Surrogate-model predictions

Within estimated DFT-HSE06, Si on O's site next to interstitial Cu in monoclinic HfO2 (P21/c) is found to have a binding energy (positive if they attract) (Si_O(0) + Cu_i(+1) → Si_O–Cu_i(+1)) of 1.06 eV.